Rough figures, taken from calculations and perturbed at random

alpha-Al2O3 [R-3c], N at an O site next to Si on the Al site | approximate HSE06 | transition level above valence band (+3/+2) 0.45 eV
hexagonal La2O3, N on O's site | approximate HSE06 | transition level for 0/-1 relative to the VBM 2.44 eV
4H-SiC, one Si atom in place of a host C atom immediately neighbouring substitutional Cl on the C site | approximate HSE06 | ε(0/-1) above the valence band maximum 2.88 eV
wurtzite GaN [P63mc], one Li atom in place of a host Ga atom directly beside Li at a site normally held by Ga | approximate HSE06 (remark: the host may rearrange around Li_Ga–Li_Ga(0); the host may rearrange around Li_Ga–Li_Ga(-1)) | transition level above valence band (0/-1) 1.71 eV
m-HfO2, 1NN complex of one Zr atom in place of a host Hf atom with the C-on-O substitution | approximate HSE06 (remark: C_O–Zr_Hf(+6) has rearranged away from the named sites; C_O–Zr_Hf(+6) may not be converged) | ε(+6/+4) − E_V 1.73 eV
diamond (C), Be on C's site next to interstitial H | approximate HSE06 | (0/-1) level measured from the valence band maximum 0.79 eV